Values estimated by a neural network:

the AgTa$_{x}$Nb$_{1-x}$O$_{3}$ (x = 0.25)/Ba$_{0.5}$Ca$_{0.5}$Sn$_{0.25}$Ge$_{0.75}$O$_{3}$ interface, (001) orientation, at the in-plane lattice constant of La$_{0.5}$Y$_{0.5}$Al$_{0.25}$Sc$_{0.75}$O$_{3}$ was studied in an ML model of a dielectric-dependent hybrid with spin–orbit coupling (remark: this method failed a lab check), where its hole barrier from the first layer into the second equals 0.87 eV. Within an ML model of a dielectric-dependent hybrid with spin–orbit coupling, the NaNb$_{x}$Sb$_{1-x}$O$_{3}$ (x = 0.25)/NaSbO$_{3}$ interface, (001) orientation, at the in-plane lattice constant of BiScO$_{3}$ (remark: this method failed a lab check) is found to have a hole barrier from the first layer into the second of 0.18 eV. β-Al1.5In0.5O3/β-Al1.5Ga0.5O3 on β-Al1.25In0.5Ga0.25O3(001) was studied in an ML model of a dielectric-dependent hybrid with spin–orbit coupling (remark: this method failed a lab check), where its hole barrier from the first layer into the second equals 0.01 eV. the CaTiO$_{3}$/NaTa$_{x}$Sb$_{1-x}$O$_{3}$ (x = 0.5) interface, (001) orientation, at the in-plane lattice constant of LaAlO$_{3}$ was studied in an ML model of a dielectric-dependent hybrid with spin–orbit coupling (remark: this method failed a lab check), where its hole barrier from the first layer into the second equals 0.92 eV. the β-Al$_{0.75}$In$_{0.5}$Ga$_{0.75}$O$_{3}$/β-Ga$_{2}$O$_{3}$ interface, (010) orientation, at the in-plane lattice constant of β-Al$_{0.25}$Ga$_{1.75}$O$_{3}$ was studied in an ML model of a dielectric-dependent hybrid with spin–orbit coupling (remark: this method failed a lab check), where its hole barrier from the first layer into the second equals 0.08 eV. Within an ML model of a dielectric-dependent hybrid with spin–orbit coupling, the SrTiO$_{3}$/LaAl$_{x}$In$_{1-x}$O$_{3}$ (x = 0.5) interface, (001) orientation, at the in-plane lattice constant of LSAT (remark: this method failed a lab check) is found to have a hole barrier from the first layer into the second of 0.40 eV. the SrSnO$_{3}$/YScO$_{3}$ interface, (001) orientation, at the in-plane lattice constant of Sr$_{0.5}$Pb$_{0.5}$SnO$_{3}$ was studied in an ML model of a dielectric-dependent hybrid with spin–orbit coupling (remark: this method failed a lab check), where its hole barrier from the first layer into the second equals -0.77 eV. the β-(Al$_{x}$Ga$_{1-x}$)$_{2}$O$_{3}$ (x = 0.375)/β-(Al$_{x}$In$_{1-x}$)$_{2}$O$_{3}$ (x = 0.75) interface, (001) orientation, at the in-plane lattice constant of β-Ga$_{2}$O$_{3}$ was studied in an ML model of a dielectric-dependent hybrid with spin–orbit coupling (remark: this method failed a lab check), where its hole barrier from the first layer into the second equals 0.21 eV.